Compound, Symmetry, Case, Method, Result
(041)-oriented ScY2B6 surface, "Pbam, #55", -, an ML model of the study of adsorption in HSE06 (starting from r²SCAN's structures), HSE06-calculated chlorine adsorption energy ΔE_Cl -2.79 eV
Mn2ZrO6, P42/mnm, "neutral O vacancy, O-rich", ML-r²SCAN+U, energy of formation 2.62 eV